Estimates, from a fitted model

# ML-estimated fundamental band gap [electronvolts]; ML-estimated thermal conductivity [W m⁻¹ K⁻¹]
La6Cu3S10I: 2.4 0.96
Yb2Br3N: 2.5 1.99
Ba3Zr2Se7: 0.9 0.69
ZnAsS3: 2.4 1.55
LuCr4AgS8 (F-43m): 1.4 2.36
AlAgAs2S6 (C2): 2.1 1.00
Cs0.11Ni0.89O: 3.0 7.3
Na2HfTeO6: 3.6 3.46